Estimates, from a fitted model

Columns: ML-estimated index of refraction; ML-estimated atomic volume Ω [Å³]; ML-estimated bulk modulus K [GPa]; ML-estimated formation enthalpy [eV atom⁻¹]
NiPb<sub>2</sub>CS<sub>3</sub>I<sub>4</sub>, 2.73 29 20.6 -0.31
In6PrCsTe2S9, 2.47 28 29.8 -0.98
SmScS<sub>3</sub>, 2.77 21 82 -2.29
BaSO<sub>3</sub>, 1.71 16.1 52 -2.48
CsTiPO<sub>5</sub>, 1.87 14.7 80 -2.86
Na<sub>2</sub>CaTe<sub>2</sub>O<sub>8</sub>, 1.77 12.9 82 -1.86
Li2CaSb3As3O14, 1.89 13.8 51 -1.83
Sr<sub>2</sub>Co<sub>0.41</sub>Fe<sub>0.59</sub>Te<sub>0.89</sub>O<sub>6</sub>, 2.04 12.5 146 -2.32
KBe<sub>2</sub>YO<sub>3</sub>F<sub>2</sub>, 1.61 12.4 73 -3.42
cubic Pb<sub>0.0825</sub>Ba<sub>0.2475</sub>Cd<sub>0.541</sub>Sr<sub>0.129</sub>F<sub>2</sub> (space group No. 225), 1.55 15.1 72 -3.07
PbCr0.86W0.14O4, 2.39 14.7 53 -1.64
K<sub>3</sub>LaCl<sub>6</sub>, 1.57 32 17.4 -2.43
KPC2N2, 1.60 17.8 18.6 -0.23
Br6PbRb2, 2.00 35 12.8 -1.31
TlIO4, 2.05 16.1 32.5 -0.51
Ca<sub>3</sub>Te<sub>3</sub>Ir<sub>2</sub>SeO<sub>15</sub>, 2.01 14.5 53 -1.69
ErHSe, 2.84 16.5 89 -1.55
NaSn<sub>2</sub>AuC<sub>2</sub>, 3.07 21 43.3 0.14
GaBi(TeO<sub>3</sub>)<sub>3</sub>, 2.16 14.9 45.0 -1.33
AlP<sub>0.7</sub>As<sub>0.3</sub>, 2.83 21 85 -0.76
H<sub>4</sub>NO<sub>4</sub>F, 1.45 9.5 14.2 -0.55
cubic (NH<sub>4</sub>)<sub>2</sub>TeF<sub>6</sub> (space group No. 225), 1.54 10.1 15.4 -1.04